Crystal, Functional, Remark, Young's modulus [GPa]
amorphous As11Ge6Te83, ML-r²SCAN+rVV10, a learned potential made the glass, 19.0
amorphous Si78Zr14B4Ca4 oxynitride with 40% N, ML-r²SCAN+rVV10, a learned potential made the glass, 124
a-Si0.43Sb0.36Te0.21, ML-r²SCAN+rVV10, a learned potential made the glass, 41.6
amorphous Si23Sb8Se69, ML-r²SCAN+rVV10, a learned potential made the glass, 12.9